ML estimates (not first-principles results):

GaAs0.1875P0.3125Sb0.5/In0.375Al0.625P on GaP(110) was studied in ML-HSE06 with spin–orbit coupling (remark: this method failed a lab check), where its band offset CBM(second layer) − CBM(first layer) equals -0.03 eV. the InxGa1−xP (x = 0.5)/HgxCd1−xS (x = 0.5625) interface, pseudomorphic on GaAs(001) was studied in ML-HSE06 with spin–orbit coupling (remark: this method failed a lab check), where its band offset CBM(second layer) − CBM(first layer) equals -1.22 eV. Within ML-HSE06 with spin–orbit coupling, In0.375Ga0.625As0.375Sb0.625/In0.5Al0.125Ga0.375As0.6875Sb0.3125 on CdSe(001) (remark: this method failed a lab check) is found to have a band offset CBM(second layer) − CBM(first layer) of -0.11 eV. Within ML-HSE06 with spin–orbit coupling, the In0.8125Ga0.1875As0.6875P0.3125/In0.125Ga0.875As0.625Sb0.375 interface, pseudomorphic on InP(001) (remark: this method failed a lab check) is found to have a band offset CBM(second layer) − CBM(first layer) of 0.28 eV. Within ML-HSE06 with spin–orbit coupling, the Al0.125Ga0.875P0.5Sb0.5/InxAl1−xP (x = 0.375) interface, pseudomorphic on In0.75Ga0.25P(110) (remark: this method failed a lab check) is found to have a band offset CBM(second layer) − CBM(first layer) of -0.19 eV. Within ML-HSE06 with spin–orbit coupling, the ZnTe/CdS0.25Se0.6875Te0.0625 interface, pseudomorphic on InP(001) (remark: this method failed a lab check) is found to have a band offset CBM(second layer) − CBM(first layer) of -1.50 eV. the In0.5625Al0.1875Ga0.25As0.4375P0.5625/GaAs1−xSbx (x = 0.125) interface, pseudomorphic on InP(110) was studied in ML-HSE06 with spin–orbit coupling (remark: this method failed a lab check), where its band offset CBM(second layer) − CBM(first layer) equals -0.27 eV. the GaAs1−xPx (x = 0.3125)/Si1−xGex (x = 0.40625) interface, pseudomorphic on GaAs(110) was studied in ML-HSE06 with spin–orbit coupling (remark: this method failed a lab check), where its band offset CBM(second layer) − CBM(first layer) equals -0.30 eV. the CdS1−xSex (x = 0.4375)/GaAs interface, pseudomorphic on AlAs(001) was studied in ML-HSE06 with spin–orbit coupling (remark: this method failed a lab check), where its band offset CBM(second layer) − CBM(first layer) equals 0.58 eV. the In0.1875Al0.25Ga0.5625As0.3125Sb0.6875/InAs1−xPx (x = 0.375) interface, pseudomorphic on InP(001) was studied in ML-HSE06 with spin–orbit coupling (remark: this method failed a lab check), where its band offset CBM(second layer) − CBM(first layer) equals -0.75 eV. the CdS/InxAl1−xAs (x = 0.5625) interface, pseudomorphic on GaAs(001) was studied in ML-HSE06 with spin–orbit coupling (remark: this method failed a lab check), where its band offset CBM(second layer) − CBM(first layer) equals 0.65 eV. the InxGa1−xP (x = 0.4375)/In0.0625Al0.9375As0.9375Sb0.0625 interface, pseudomorphic on GaP0.75Sb0.25(001) was studied in ML-HSE06 with spin–orbit coupling (remark: this method failed a lab check), where its band offset CBM(second layer) − CBM(first layer) equals -0.20 eV.